# Predictions of a model fitted to DFT for real and hypothetical materials

Formula & Functional & Remark & Result \\
\hline
KTaO3/LaInO3 on NdAlO3(001) & an ML model of a dielectric-dependent hybrid+SOC & this method failed a lab check & conduction band offset E$_c$(LaInO$_3$) − E$_c$(KTaO$_3$) 1.6 eV \\
potassium niobate–strontium hafnate heterointerface, coherently strained to (001)-oriented AgNbO$_3$ & an ML model of a dielectric-dependent hybrid+SOC & this method failed a lab check & conduction band offset E$_c$(SrHfO$_3$) − E$_c$(KNbO$_3$) 3.1 eV \\
barium titanate–Ba$_x$Pb$_{1-x}$SnO$_3$ (x = 0.5) heterointerface, coherently strained to (001)-oriented Ba$_{0.5}$Pb$_{0.5}$SnO$_3$ & an ML model of a dielectric-dependent hybrid+SOC & this method failed a lab check & conduction band offset E$_c$(Ba$_{0.5}$Pb$_{0.5}$SnO$_3$) − E$_c$(BaTiO$_3$) -0.3 eV \\
β-Al$_{0.25}$In$_{0.5}$Ga$_{1.25}$O$_3$–β-(Al$_x$In$_{1-x}$)$_2$O$_3$ (x = 0.75) heterointerface, coherently strained to (001)-oriented β-Al$_{0.5}$Ga$_{1.5}$O$_3$ & an ML model of a dielectric-dependent hybrid+SOC & this method failed a lab check & conduction band offset E$_c$(β-Al$_{1.5}$In$_{0.5}$O$_3$) − E$_c$(β-Al$_{0.25}$In$_{0.5}$Ga$_{1.25}$O$_3$) 1.0 eV \\
LaAlO3/Ba0.5Sr0.5Zr0.25Ti0.75O3 on SrTiO3(001) & an ML model of a dielectric-dependent hybrid+SOC & this method failed a lab check & conduction band offset E$_c$(Ba$_{0.5}$Sr$_{0.5}$Zr$_{0.25}$Ti$_{0.75}$O$_3$) − E$_c$(LaAlO$_3$) -1.9 eV \\
β-(In$_x$Ga$_{1-x}$)$_2$O$_3$ (x = 0.25)–β-Al$_x$In$_{1-x}$GaO$_3$ (x = 0.5) heterointerface, coherently strained to (010)-oriented β-Ga$_2$O$_3$ & an ML model of a dielectric-dependent hybrid+SOC & this method failed a lab check & conduction band offset E$_c$(β-Al$_{0.5}$In$_{0.5}$GaO$_3$) − E$_c$(β-In$_{0.5}$Ga$_{1.5}$O$_3$) 0.4 eV \\
PbHf0.25Ti0.75O3/SrTiO3 on KTaO3(001) & an ML model of a dielectric-dependent hybrid+SOC & this method failed a lab check & conduction band offset E$_c$(SrTiO$_3$) − E$_c$(PbHf$_{0.25}$Ti$_{0.75}$O$_3$) 0.2 eV \\
SrHf$_x$Sn$_{1-x}$O$_3$ (x = 0.5)–yttrium indium oxide heterointerface, coherently strained to (001)-oriented LaYO$_3$ & an ML model of a dielectric-dependent hybrid+SOC & this method failed a lab check & conduction band offset E$_c$(YInO$_3$) − E$_c$(SrHf$_{0.5}$Sn$_{0.5}$O$_3$) -1.2 eV \\
Ba$_{0.5}$Sr$_{0.5}$Hf$_{0.25}$Ti$_{0.75}$O$_3$–potassium niobate heterointerface, coherently strained to (001)-oriented PbTiO$_3$ & an ML model of a dielectric-dependent hybrid+SOC & this method failed a lab check & conduction band offset E$_c$(KNbO$_3$) − E$_c$(Ba$_{0.5}$Sr$_{0.5}$Hf$_{0.25}$Ti$_{0.75}$O$_3$) -0.7 eV \\
barium stannate–Ba$_x$Pb$_{1-x}$GeO$_3$ (x = 0.5) heterointerface, coherently strained to (001)-oriented SrTiO$_3$ & an ML model of a dielectric-dependent hybrid+SOC & this method failed a lab check & conduction band offset E$_c$(Ba$_{0.5}$Pb$_{0.5}$GeO$_3$) − E$_c$(BaSnO$_3$) -1.6 eV \\
silver niobate–PbSn$_x$Ti$_{1-x}$O$_3$ (x = 0.5) heterointerface, coherently strained to (001)-oriented InGa$_{0.25}$Lu$_{0.75}$O$_3$ & an ML model of a dielectric-dependent hybrid+SOC & this method failed a lab check & conduction band offset E$_c$(PbSn$_{0.5}$Ti$_{0.5}$O$_3$) − E$_c$(AgNbO$_3$) 0.9 eV \\
β-Al$_{0.5}$In$_{0.25}$Ga$_{1.25}$O$_3$–β-Al$_{1.25}$In$_{0.25}$Ga$_{0.5}$O$_3$ heterointerface, coherently strained to (001)-oriented β-Ga$_2$O$_3$ & an ML model of a dielectric-dependent hybrid+SOC & this method failed a lab check & conduction band offset E$_c$(β-Al$_{1.25}$In$_{0.25}$Ga$_{0.5}$O$_3$) − E$_c$(β-Al$_{0.5}$In$_{0.25}$Ga$_{1.25}$O$_3$) 0.5 eV \\
PbHf$_x$Sn$_{1-x}$O$_3$ (x = 0.75)–LaGa$_x$Sc$_{1-x}$O$_3$ (x = 0.25) heterointerface, coherently strained to (001)-oriented NdGaO$_3$ & an ML model of a dielectric-dependent hybrid+SOC & this method failed a lab check & conduction band offset E$_c$(LaGa$_{0.25}$Sc$_{0.75}$O$_3$) − E$_c$(PbHf$_{0.75}$Sn$_{0.25}$O$_3$) 2.5 eV \\
β-Al$_{1.25}$In$_{0.25}$Ga$_{0.5}$O$_3$–β-AlIn$_x$Ga$_{1-x}$O$_3$ (x = 0.5) heterointerface, coherently strained to ($\bar{2}$01)-oriented β-Al$_{0.5}$Ga$_{1.5}$O$_3$ & an ML model of a dielectric-dependent hybrid+SOC & this method failed a lab check & conduction band offset E$_c$(β-AlIn$_{0.5}$Ga$_{0.5}$O$_3$) − E$_c$(β-Al$_{1.25}$In$_{0.25}$Ga$_{0.5}$O$_3$) -0.5 eV \\
silver tantalate–strontium stannate heterointerface, coherently strained to (001)-oriented SrTiO$_3$ & an ML model of a dielectric-dependent hybrid+SOC & this method failed a lab check & conduction band offset E$_c$(SrSnO$_3$) − E$_c$(AgTaO$_3$) 0.2 eV \\
LaAl$_x$Y$_{1-x}$O$_3$ (x = 0.25)–bismuth indate heterointerface, coherently strained to (001)-oriented LaSc$_{0.25}$In$_{0.75}$O$_3$ & an ML model of a dielectric-dependent hybrid+SOC & this method failed a lab check & conduction band offset E$_c$(BiInO$_3$) − E$_c$(LaAl$_{0.25}$Y$_{0.75}$O$_3$) -2.5 eV \\